Estimates, from a fitted model

Columns: ML-estimated refractive index; ML-estimated polycrystalline shear modulus [GPa]
BaBr₂(H₂O)₆, 1.58 10
Cd(BH₃)₂Cl₂, 1.66 6.3
CdBr₄Cl₂, 2.00 5.9
N₁.₂Bi₀.₈, 3.70 38
Tl3SbSe3, 3.60 6.4
CoN2I8F4, 2.31 5.5
Cs3Na3Al2F12, 1.41 20
Mg₀.₉Be₀.₁O, 1.74 120
Ba₂LiI₄Cl, 1.92 11
Ni₀.₅₃Cu₀.₄₇Fe₂O₄ (Fd3̄m, cubic), 2.44 59
Ba₂PbH₂O₅, 1.96 25
Mg₃GaH₃O₆, 1.68 59
Rb₄B₂S₂O₁₁, 1.52 16
O2PRbS, 1.61 8
Na₆ZnS₄O₁₆, 1.51 21
KCaInP2, 2.88 25
CsBaF3, 1.46 16
BaH4NCl3, 1.67 11
Ce3Ga5O12, 1.94 65
ScCr2LiH4O10, 1.89 22
HScGe₂O₆, 1.77 46
K₂Sr₂S₃O₁₂, 1.56 21
Pm2S3, 2.81 39
SnKBr3, 2.01 7.4
Si0.98Sn0.02, 3.53 60
F2, 1.41 3.5
Zn(NH₃)₂I₂ (Imma, orthorhombic), 1.80 8
Cd2InVN4, 2.78 51
KRbSO4, 1.49 15
Rb₂CdF₄ (R3̄, rhombohedral), 1.44 16
Y0.7065Mg0.029Zr0.029Al0.2355N, 2.57 90